glaserite-type Na3Fe(PO4)2, (1 1 0) surface plane / ML-r2SCAN+U / estimated surface gap: 2.02 eV
Ba3In3P5 (R-3c, No. 167), (01-12) surface plane / ML-r2SCAN+rVV10 / estimated surface gap: 1.36 eV
BeAl2C2 (Pmmn, No. 59), (0 1 1) surface plane / ML-r2SCAN / estimated surface gap: 0.94 eV
Ca3TaAs3O (Pnma, No. 62), (0 0 1) surface plane / ML-r2SCAN+rVV10 / estimated surface gap: 1.46 eV
NbSbO5 (P-1, No. 2), (1 -1 0) surface plane / ML-r2SCAN / estimated surface gap: 2.29 eV
Nb3VP2O15 (P1, No. 1), (0 1 0) surface plane / ML-r2SCAN / estimated surface gap: 1.47 eV
Rb4Zr2Se3S3 (P2/m, No. 10), (1 0 0) surface plane / ML-r2SCAN+rVV10 / estimated surface gap: 1.46 eV
WMo2F12 (P-1, No. 2), (0 0 1) surface plane / ML-r2SCAN+U+rVV10 / estimated surface gap: 1.87 eV
BaCu4Te3 (Cmcm), (010) surface / ML-r2SCAN / estimated surface gap: 0.13 eV
Ca3MoN4 (C2/c, No. 15), (1 1 0) surface plane / ML-r2SCAN / estimated surface gap: 1.68 eV
TlCSO3Y3 (R-3, No. 148), (21-31) surface plane / ML-r2SCAN+rVV10 / estimated surface gap: 0.90 eV
ordered CdTe0.5Se0.5 (I-42d, No. 122), (1 0 1) surface plane / ML-r2SCAN / estimated surface gap: 0.70 eV
MgMoO4 (Cmcm), (001) surface / ML-r2SCAN+U / estimated surface gap: 4.14 eV
SrAgScTe3 (P21/m, No. 11), (1 0 0) surface plane / ML-r2SCAN+rVV10 / estimated surface gap: 0.56 eV
Ba3Mn2PdO9 (R-3m, No. 166), (10-11) surface plane / ML-r2SCAN / estimated surface gap: 1.13 eV
Ba2NbO5 (Pnma), (100) surface / ML-r2SCAN / estimated surface gap: 0.73 eV
Mg2HfS4 (Pnma), (100) surface / ML-r2SCAN / estimated surface gap: 2.18 eV
Ca2SiO4 (I-42d, No. 122), (1 0 2) surface plane / ML-r2SCAN / estimated surface gap: 3.95 eV
Mn2NF (Fd-3m, No. 227), (2 1 0) surface plane / ML-r2SCAN / estimated surface gap: 0.63 eV
CrCl3 (R-3, No. 148), (10-17) surface plane / ML-r2SCAN+U+rVV10 / estimated surface gap: 2.17 eV
SbO(AsO4) (C2/c), (110) surface / ML-r2SCAN / estimated surface gap: 1.61 eV
NiZr2O5 (R32, No. 155), (01-15) surface plane / ML-r2SCAN / estimated surface gap: 2.94 eV
AgGa5S8 (F-43m), (110) surface / ML-r2SCAN / estimated surface gap: 0.55 eV
Sr4GeSe5 (I4), (110) surface / ML-r2SCAN+rVV10 / estimated surface gap: 2.36 eV